Estimates from a network trained on simulations:

We ran ML-r2SCAN with HSE06 band edges on a potassium dopant on a barium site in β-BaZrF₆ (remark: further charges may be stable) and found that its acceptor ionization energy (-1/0) is 2.30 eV.
When the (100) surface of Ce2Ga15Te9P13 [Fmm2] (from the bulk band edges) is calculated with ML-DFT (r2SCAN), the valence band maximum below the vacuum level is 4.85 eV.
We ran ML-DFT (r2SCAN) on Pr(OH)₃ [No. 176] and found that its shear modulus of elasticity is 28.3 GPa.
We ran ML-DFT (r2SCAN) on Sr17LaCoHf6Ge2O36 [I4mm] and found that its static relative permittivity is 28.6.
When a nitrogen dopant on an oxygen site in LuYO₂(O₂) [No. 8] is calculated with ML-r2SCAN with HSE06 band edges (remark: further charges may be stable), the acceptor ionization energy (-1/0) is 2.66 eV.
When a cobalt dopant on an iridium site in cadmium chromium iridium sulfide (Cd₂Cr₃IrS₈) [No. 166] (under the most favorable growth conditions for the defect) is calculated with ML-r2SCAN+rVV10 with HSE06 band edges (remark: further charges may be stable), the formation energy for EF in the middle of the band gap is 0.35 eV.
We ran ML-r2SCAN+rVV10 on Si3As2Se3 [P1] and found that its B0 is 35.0 GPa.
We ran ML-HSE06 + spin-orbit coupling on In0.8125Al0.1875As0.5Sb0.5/Cd0.875Mg0.125S0.1875Te0.8125 on GaSb(001) (remark: this method failed a lab check) and found that its barrier height for electrons going from In₀.₈₁₂₅Al₀.₁₈₇₅As₀.₅Sb₀.₅ to Cd₀.₈₇₅Mg₀.₁₂₅S₀.₁₈₇₅Te₀.₈₁₂₅ is 0.33 eV.